Machine-learning estimates, not calculations

delafossite PtCoO2(11-20)/tetragonal PdHg(111) junction by estimated r2SCAN+rVV10 -> ideal work of separation 1.95 J/m²
orthorhombic Ba2ZnBi2(010)/rhombohedral BaTiF6(10-10) junction by estimated r2SCAN+rVV10 -> ideal work of separation 0.42 J/m²
B20 PdGa(100)/rhombohedral BaSnF6(11-20) junction by estimated r2SCAN+rVV10 (remark: this method failed a lab check: work of separation) -> ideal work of separation 0.39 J/m²
NaCl-type HoS(100)/cubic LaPb3(110) junction by estimated r2SCAN+rVV10 -> ideal work of separation 1.02 J/m²
tetragonal CuGaSe2(110)/cubic ZnS(110) junction by estimated r2SCAN+rVV10 -> ideal work of separation 1.18 J/m²
hexagonal TiB2(0001)/α-Ga(100) junction by estimated r2SCAN+rVV10 -> ideal work of separation 3.9 J/m²
face-centered cubic Ni(111)/hexagonal BaAgP(10-10) junction by estimated r2SCAN+rVV10 (remark: this method failed a lab check: work of separation) -> ideal work of separation 1.9 J/m²
orthorhombic MoP2(111)/ε-GaSe(0001) junction by estimated r2SCAN+rVV10 (remark: this method failed a lab check: work of separation) -> ideal work of separation 0.32 J/m²
HfO2(010) [Pbca]/rhombohedral BaGeF6(10-10) junction by estimated r2SCAN+rVV10 -> ideal work of separation 0.86 J/m²
Cmcm ScSi(010) on P63/mmc AlTi4N3(0001) by estimated r2SCAN+rVV10 -> ideal work of separation 2.92 J/m²
cubic NaCl(100)/chalcopyrite MgGeP2(001) junction by estimated r2SCAN+rVV10 -> ideal work of separation 0.45 J/m²
P63/mmc Re(10-11) on Imm2 Cu2GeTe3(010) by estimated r2SCAN+rVV10 -> ideal work of separation 2.47 J/m²
orthorhombic Sr2In2O5(100)/rhombohedral CuAlO2(01-12) junction by estimated r2SCAN+rVV10 -> ideal work of separation 1.59 J/m²
cubic Fe4N(100)/cubic TbHg(111) junction by estimated r2SCAN+rVV10 -> ideal work of separation 3.26 J/m²
trigonal Ti3O(0001)/cubic MgAu(111) junction by estimated r2SCAN+rVV10 -> ideal work of separation 3.2 J/m²
cubic NaF(100)/tetragonal LaCuOS(001) junction by estimated r2SCAN+rVV10 -> ideal work of separation 0.49 J/m²